# Estimates from a network trained on simulations for real and hypothetical materials

Crystal, Symmetry, Theory, Remark, "Bandgap difference (lowest direct − fundamental, DD-r2SCANH) [eV]"
Cs7SbTe2, Cmc21, ML-DD-r2SCANH with spin-orbit coupling, -, 0.057
Si5B24, "P1, No. 1", ML-DD-r2SCANH, -, 0.155
Hg2W2O7, "P-1, No. 2", ML-DD-r2SCANH with spin-orbit coupling, -, 0.148
MgZn2Te3, "Pmc21, No. 26", ML-DD-r2SCANH with spin-orbit coupling, -, 0.001
Ca2Pb7O16, "P-4b2, No. 117", ML-DD-r2SCANH with spin-orbit coupling, -, 0.008
Li8GaOs2Rh3O15, "C2/m, No. 12", ML-DD-r2SCANH with spin-orbit coupling, -, 0.042
K2CePrCu3S6, "C2/m, No. 12", ML-DD-r2SCANH with spin-orbit coupling, 4f levels left out, 0.096
Mg2ZrGeN4, "Pmn21, No. 31", ML-DD-r2SCANH with spin-orbit coupling, -, 0.118
Fe3SiS8, "R-3, No. 148", ML-DD-r2SCANH with spin-orbit coupling, -, 0.166
Na2GeSb2, "Ibam, No. 72", ML-DD-r2SCANH with spin-orbit coupling, -, 0.332
MgCaPtO4, "P-1, No. 2", ML-DD-r2SCANH with spin-orbit coupling, -, 0.058
Er2Mg2B2N5Cl, "P-1, No. 2", ML-DD-r2SCANH with spin-orbit coupling, 4f levels left out, 0.221
scandium fluoride (ScF3), "P4/nmm, No. 129", ML-DD-r2SCANH, -, 0.011
CsAcN2H2, "R3m, No. 160", ML-DD-r2SCANH with spin-orbit coupling, -, 0.138
Ca3PbSe4, Cmcm, ML-DD-r2SCANH with spin-orbit coupling, -, 0.015
NaNbN2, "Fd-3m, No. 227", ML-DD-r2SCANH with spin-orbit coupling, -, 0.000